Learned estimates of DFT results for possibly hypothetical materials (not simulated directly):

Calculations on a (110)-oriented surface of Y5MgPt6 (Pm, no. 6) with ML-r2SCAN+rVV10 yield an E_vac − EF of 3.52 eV.